Learned estimates of DFT results for possibly hypothetical materials (not calculations):

| crystal | space group | theory | result |
|---|---|---|---|
| ZnNi2 | C2/m | ML-r2SCAN | Drude plasma frequency 5.19 eV |
| Ba23La2Zn6Ga6Pd12 | P-3m1 | ML-r2SCAN | Drude plasma frequency 1.55 eV |
| LaMg2NiSc | P4/mmm | ML-r2SCAN | Drude plasma frequency 3.50 eV |
| Ga10Ir5Sb4Zr6 | I4/mmm | ML-r2SCAN, from the Fermi surface | direction-averaged plasma frequency 2.60 eV |
| LaSn5 | Pm | ML-r2SCAN | Drude plasma frequency 4.28 eV |
| BiSSe | P3m1 | ML-r2SCAN+rVV10 | Drude plasma frequency 4.25 eV |
| La3Rh9P2 | P-3m1 | ML-r2SCAN | intraband plasma energy at the r2SCAN level 2.93 eV |
| BaNV3 | Cmcm | ML-r2SCAN | Drude plasma frequency 2.18 eV |
| Hf2Mg3Sc3 | Immm | ML-r2SCAN | Drude plasma frequency 2.60 eV |
| AlFe6Y12 | Pmmm | ML-r2SCAN | Drude plasma frequency 1.55 eV |
| Hf2Mo9Zr | R-3m | ML-r2SCAN | Drude plasma frequency 4.68 eV |
| MnMg2Ga | P4/mmm | ML-r2SCAN | Drude plasma frequency 5.65 eV |